Surrogate-model predictions for known or invented materials:

Calculations on amorphous Mg50In32Si18 oxide with ML-r2SCAN+rVV10 (remark: a learned potential made the glass) yield a gravimetric density of 4.40 g/cc.
With ML-r2SCAN+rVV10, we obtain for non-crystalline Nb2O5-BaO-La2O3-GeO2 (36.4 mol% BaO, 12.1 mol% GeO2 and 10.6 mol% La2O3, balance Nb2O5) (remark: a learned potential made the glass) a gravimetric density of 5.00 g/cc.
Calculations on non-crystalline SiO2-Y2O3-Al2O3-La2O3 (15.7 mol% Y2O3, 7.5 mol% Al2O3 and 2.5 mol% La2O3, balance SiO2) with ML-r2SCAN+rVV10 (remark: a learned potential made the glass) yield a gravimetric density of 3.37 g/cc.
Calculations on amorphous Si68Ba22Mg10 oxynitride with 54% N with ML-r2SCAN+rVV10 (remark: a learned potential made the glass) yield a gravimetric density of 3.62 g/cc.
With ML-r2SCAN+rVV10, we obtain for non-crystalline P2O5-Al2O3-B2O3 (14 mol% Al2O3 and 12 mol% B2O3, balance P2O5) (remark: a learned potential made the glass) a gravimetric density of 2.43 g/cc.
Calculations on amorphous In64Zn21Si15 oxide with ML-r2SCAN+rVV10 (remark: a learned potential made the glass) yield a gravimetric density of 6.01 g/cc.
Calculations on amorphous Ge64Zr36 oxide with ML-r2SCAN+rVV10 (remark: a learned potential made the glass) yield a gravimetric density of 4.49 g/cc.
With ML-r2SCAN+rVV10, we obtain for non-crystalline Ga0.54In0.33Zn0.13O1.435 (remark: a learned potential made the glass) a gravimetric density of 5.88 g/cc.
Calculations on non-crystalline SnO2-In2O3-SiO2 (24.7 mol% SiO2 and 23.5 mol% In2O3, balance SnO2) with ML-r2SCAN+rVV10 (remark: a learned potential made the glass) yield a gravimetric density of 5.87 g/cc.
With ML-r2SCAN+rVV10, we obtain for non-crystalline Y2O3-SiO2 (40.8 mol% Y2O3, balance SiO2) (remark: a learned potential made the glass) a gravimetric density of 4.17 g/cc.
Calculations on non-crystalline Nb2O5-ZrO2-Al2O3 (33.3 mol% ZrO2 and 11.7 mol% Al2O3, balance Nb2O5) with ML-r2SCAN+rVV10 (remark: a learned potential made the glass) yield a gravimetric density of 4.44 g/cc.
Calculations on non-crystalline Ta2O5-ZrO2-TiO2-Al2O3 (25.2 mol% TiO2, 24.5 mol% Ta2O5 and 7.9 mol% Al2O3, balance ZrO2) with ML-r2SCAN+rVV10 (remark: a learned potential made the glass) yield a gravimetric density of 6.03 g/cc.